Rough figures, taken from calculations and perturbed at random.

The approximate DFT-HSE06 number for the pair binding energy (neutral defects, positive if bound) of the H_i-O_i complex in monoclinic hafnium dioxide is about 3.37 eV.
Here the ΔE_seg (In0.5Al0.5As bulk → interface) for B replacing Al, Ga or In at the interface of In0.5Al0.5As grown on (001) In0.5Ga0.5As (1.44×10¹⁴ per cm²) is given by approximate DFT-HSE06 as about -0.12 eV.
Estimated p-type Schottky barrier for amorphous HfO2 with a W3Tl overlayer (remark: a learned potential made the glass; doubtful) (approximate r2SCAN with HSE06 band edges): 3.4 eV.
Here the work of separation for the hexagonal CdS (10-10)/wurtz-stannite Cu2HgSiSe4 (010) interface is given by approximate r2SCAN+rVV10 as about 0.32 J/m².
Within the approximate DFT-r2SCAN approximation, the ΔE_seg (Si0.75Ge0.25 bulk → interface) for Li_i at the Si0.75Ge0.25/Si(110) heterointerface (1.19×10¹⁴ per cm²) (remark: the alloy is an ordered stand-in) takes the value -0.01 eV.
The approximate DFT-r2SCAN value of the ΔE_m for 3D migration for Co migration by the interstitial mechanism in LaAlO3 (R-3c, rhombohedral, charge 0, unpaired electrons: 1) is 1.07 eV.
What does approximate DFT-r2SCAN give for the highest solute-jump saddle-point energy E_sp of vacancy-assisted diffusion of substitutional scandium on aluminum sites in aluminium oxide (R-3c, rhombohedral, corundum, 3- charge state)? about 2.48 eV.
Applied to the B_C-N_C complex in cubic diamond (carbon), approximate DFT-HSE06 gives the pair binding energy (neutral defects, positive if bound) as 5.04 eV.
Estimated trap depth E_c − E_t (0/-) for the Ti_Si-V_Si complex in 4H-carborundum (P63mc, hexagonal) (remark: Ti_Si–v_Si(0) can rearrange into a lower defect; Ti_Si–v_Si(-1) can rearrange into a lower defect; Ti_Si–v_Si can rearrange into a lower defect) (approximate DFT-HSE06): 2.73 eV.
The barrier height for holes going from InAs0.5P0.5 to InP obtained with approximate HSE06 + SOC for an InP0.5As0.5/InP heterostructure grown on InAs0.25P0.75(001) is 0.29 eV.
For the trap level E_t − E_v (0/-) of Ca on Ga's site next to Fe on Ga's site in β-Ga2O3 (C2/m), approximate DFT-HSE06 yields about 1.3 eV.
The predicted solute energy relative to the main interface site (Si site, third atomic layer on the Si side) for tellurium substituted for germanium or silicon at the interface of Si0.5Ge0.5 grown on Si(001) (1.69×10¹⁴ per cm²) (remark: the alloy is an ordered stand-in), using approximate DFT-HSE06, is -0.04 eV.
For vacancy-assisted diffusion of substitutional nickel on copper sites in copper (Fm-3m, cubic, fcc), we find the approximate DFT-r2SCAN E_form(vacancy) to be about 1.0 eV.
Approximate DFT-HSE06 | the Sc_Hf-Ta_Hf complex in monoclinic hafnium dioxide | pair binding energy ((Sc_Hf-Ta_Hf)[-] formed from Sc_Hf[-] + Ta_Hf[0], positive if bound) | about 0.23 eV
